Calculated results with some random noise added

Compound	Space group	Case	Functional	Remark	Result
wurtzite AlN	P63mc	first-neighbour pair formed by a vacant N site and the S-on-N substitution	approximate HSE06	-	transition level above valence band (+3/+2) 0 eV
monoclinic HfO2	P21/c	zirconium on the hafnium site beside sulfur substituting for oxygen	approximate HSE06	-	thermodynamic charge transition level (+2/0) from the valence band 2.08 eV
alpha-quartz SiO2	P3221	1NN complex of the S_O substitutional defect with one Na atom in an interstitial position	approximate HSE06	S_O–Na_i(+3) may not be converged; the host may rearrange around S_O–Na_i(+3)	transition level above valence band (+3/0) 1.97 eV
monoclinic ZrO2	-	complex of Cl on the O site and a H atom at an interstitial site	approximate HSE06	at or just beyond a band edge in HSE06	thermodynamic charge transition level (-1/-2) from the valence band 5.05 eV
HfZrO4	Pc	Mg_Hf-H_i complex, an ordered alloy	approximate HSE06	-	thermodynamic -1/-3 level above the valence band 4.5 eV
beta-Ga2O3	C2/m	Al on Ga's site next to N on O's site	approximate HSE06	-	+1/0 ionization level above the VBM 1.35 eV
CuAu-type InGaAs2	-	nearest-neighbor pair of a V_Ga vacancy and a Si_Ga substitution, an ordered alloy	approximate HSE06	Si_Ga–v_Ga(-2) can rearrange into a lower defect; Si_Ga–v_Ga can rearrange into a lower defect	thermodynamic -1/-2 level above the valence band 0.54 eV
theta-Al2O3	-	Ga on Al's site next to Mg on Al's site	approximate HSE06	-	ε(0/-1) above the valence band maximum 0.39 eV
wurtzite GaN	-	Li_Ga-Li_i pair	approximate HSE06	-	+1/0 thermodynamic level (from VBM) 0.27 eV
silicon	-	Ni interstitial beside N at a Si site	approximate HSE06	the host may rearrange around N_Si–Ni_i(0)	transition level above valence band (+1/0) 0.29 eV
orthorhombic Si2N2O	-	P_Si-P_Si complex	approximate HSE06	-	0/-2 charge-state transition energy above the VBM 6.24 eV